## Mg2SiS4 (101) (I-4)
ML-r²SCAN results
surface energy σ: 0.59 J m⁻²

## amorphous Si68Y26Al6 oxynitride with 27% N
ML-r²SCAN results
remark: a learned potential made the glass
predicted electronic band gap taking tail states into account: 3.70 eV

## amorphous 75SnO2·16.3WO3·8.7In2O3
ML-r2SCAN with HSE06's shift results
remark: a learned potential made the glass; this method failed a lab check
predicted Tauc optical gap: 3.04 eV

## TaO1.82N0.45/1L-MoSe2 heterojunction
ML-r2SCAN with hybrid band edges results
remark: a learned potential made the glass; this method failed a lab check
CBO (insulator relative to the semiconductor): 0.42 eV

## Ni3Se (02-21) (R3)
ML-RPBE results
H adsorption energy (RPBE): -0.36 eV

## C8H14NO7V (P-1), C–V exchange defect, charge: 0
ML-r²SCAN results
antisite pair formation energy (nearby sites): 2.88 eV

## ordered Hg0.5Cd0.5Br2 (I-4)
ML-HSE results
predicted energy band gap: 3.02 eV

## amorphous Sb10Ta10Te51S29
ML-HSE results
remark: a learned potential made the glass
predicted E_g (without band tails): 1.41 eV

## interface between V (110) and TiC (110)
ML-r2SCAN+rVV10 results
remark: this method failed a lab check
interface separation energy: 5.85 J m⁻²

## Ge2TeS6 (P2)
ML-r2SCAN+rVV10 results
direction-averaged phonon thermal conductivity of the isotopically pure crystal at 300 K from the Boltzmann transport equation with r2SCAN: 1.83 W/mK

## Ti4WN2 (I4/mmm)
ML-GGA-PBEsol results
G-modulus: 103 GPa

## interface of YInO3 with BiScO3 grown on LaScO3(001)
an ML model of a dielectric-dependent hybrid+SOC results
remark: this method failed a lab check
CBO (second layer relative to the first layer): -0.67 eV

## ZnZr/Al2O3
ML-r²SCAN results
remark: a learned potential made the glass; this method failed a lab check
eWF: 3.76 eV

## TiCu on GaN(0001)
ML-r2SCAN with HSE06 band edges results
remark: this method failed a lab check
Schottky barrier Φ_n: 0.70 eV

## Mg2AgAlPo4 (Pbca), at 300 K
ML-r2SCAN+rVV10 results
lattice thermal conductivity κ_l in the absence of isotopic disorder: 0.66 W/mK

## SrTh3RuS3 (P4/mmm)
ML-r²SCAN results
bulk elastic modulus: 88 GPa

## La3NiRh2P3 (0001) (P6_3/mmc)
ML-r²SCAN results
WF: 2.18 eV

## Cu3SiS4 (I-42m)
ML-r2SCAN+rVV10 results
mean linear CTE at 300 K: 8.9 ppm/°C

## In0.875Al0.125P/Si0.28125Ge0.71875 on GaAs(110)
ML-HSE06+SOC results
remark: this method failed a lab check
CBO (second layer relative to the first layer): -0.09 eV

## amorphous 83.5Nb2O5·16.5HfO2
ML-r²SCAN results
remark: a learned potential made the glass
zero-frequency dielectric constant: 23.3

## Ga6ScAl3 (101) (P2_1/m)
ML-BEEF-vdW, on RPBE's structures results
adsorption energy ΔE_S calculated with the BEEF-vdW functional: -1.49 eV

## amorphous 32.5In2O3·49HfO2·18.5SiO2
ML-r2SCAN+rVV10 results
remark: a learned potential made the glass
energy of formation ΔE_f: -2.71 eV/atom

## TiB2/c-BN (001) interface
ML-r2SCAN with HSE06 band edges results
remark: this method failed a lab check
Schottky barrier Φ_n: 2.59 eV

## C18H15Cl2NO3 (P-1)
ML-r2SCAN+rVV10 results
effective mass of electrons: 8.7 mₑ